compound, space group, case, functional, remark, transition level ε(0/1-) measured from the VBM [eV]
ZnGa4Sb4Te, No. 160, N-on-Te substitution, ML-HSE06, further charges may be stable, 0.02
ordered CuAlTe0.5S1.5, No. 5, vacancy on the S sublattice, ML-HSE06, further charges may be stable, 1.77
Ba4AgGa5Se12, P-4, Se on Ga's site, ML-HSE06, further charges may be stable, 1.01
cobalt gold oxide (CoAuO2), No. 166, Au-on-Co antisite defect, ML-DD-RSH-CAM, further charges may be stable, 0.73
cesium iron selenide (CsFe4Se4), No. 38, vacancy on the Fe sublattice, ML-DD-RSH-CAM, further charges may be stable, 1.00
potassium antimonide (KSb), No. 14, C-on-Sb substitution, ML-r²SCAN+rVV10 with HSE06 band edges, further charges may be stable, 1.00
magnesium hafnate (MgHfO3), No. 62, Li-on-Mg substitution, ML-DD-RSH-CAM, further charges may be stable, 1.81
lithium bismuth indium sulfide (LiBiIn4S8), No. 160, N-on-S substitution, ML-r²SCAN with HSE06 band edges, further charges may be stable, 0.20
dithallium tritelluride (Tl2Te3), No. 36, vacancy on the Tl sublattice, ML-r²SCAN+rVV10 with HSE06 band edges, further charges may be stable, 0.03
barium indium phosphide (Ba3In2P4), No. 15, K-on-Ba substitution, ML-r²SCAN+rVV10 with HSE06 band edges, further charges may be stable, 0.01
lead scandium telluride (PbSc2Te4), No. 62, Co-on-Sc substitution, ML-r²SCAN with HSE06 band edges, further charges may be stable, 0.22
o-phosphorus pentoxide, -, N-on-O substitution, ML-r²SCAN with HSE06 band edges, further charges may be stable, 2.55
CdGa4As4Se, No. 160, Pd-on-Ga substitution, ML-r²SCAN with HSE06 band edges, further charges may be stable, 0.42
magnesium chloride (MgCl2), No. 136, Cl interstitial, ML-HSE06, further charges may be stable, 2.79
SnSi2S6, No. 15, N-on-S substitution, ML-r²SCAN+rVV10 with HSE06 band edges, further charges may be stable, 0.89
BaMg3(CO3)4, No. 155, Ga-on-Mg substitution, ML-HSE06, further charges may be stable, 5.10
Sr7Hf(BO3)6, No. 148, Ta-on-Hf substitution, ML-HSE06, further charges may be stable, 4.79
cesium magnesium hydride (Cs4Mg3H10), No. 64, Nb-on-Mg substitution, ML-DD-RSH-CAM, further charges may be stable, 4.98
Ti2Se3S3, Cc, P on Se's site, ML-HSE06, further charges may be stable, 0.43
chalcopyrite MgGeSb2, -, Sn-on-Sb substitution, ML-r²SCAN+rVV10 with HSE06 band edges, further charges may be stable, 0.26
tin selenohypodiphosphate (Sn2P2Se6), No. 14, Cl-on-Se substitution, ML-r²SCAN+rVV10 with HSE06 band edges, further charges may be stable, 0.97
InGa2Sb3, Cc, Cr on Ga's site, ML-HSE06, further charges may be stable, 0.19
FeGeO3(OH), No. 9, Ge-on-Fe antisite defect, ML-r²SCAN with HSE06 band edges, further charges may be stable, 3.29
alpha-lithium orthoborate, -, Dy-on-Li substitution, ML-HSE06, further charges may be stable; 4f levels left out, 6.34
Zn2Ga2S5, C2, S vacancy, ML-DD-RSH-CAM, further charges may be stable, 3.21
calcium ferrite-type strontium indate, -, Mg-on-In substitution, ML-r²SCAN with HSE06 band edges, further charges may be stable, 1.08
BeZnSi2P4, No. 82, vanadium-on-Si substitution, ML-r²SCAN with HSE06 band edges, further charges may be stable, 1.02
strontium dialuminate (SrAl4O7), No. 15, Li-on-Sr substitution, ML-r²SCAN with HSE06 band edges, further charges may be stable, 1.53
CaTe2O7, No. 19, Ca-on-Te antisite defect, ML-r²SCAN with HSE06 band edges, further charges may be stable, 1.57
LaAsSe3, No. 62, H at an interstitial site, ML-HSE06, further charges may be stable, 0.77
Sc2Al2CoAs2O12, No. 3, As-on-Sc antisite defect, ML-HSE06, further charges may be stable, 3.86
Au2SiS3, No. 2, Sb-on-S substitution, ML-HSE06, further charges may be stable, 1.00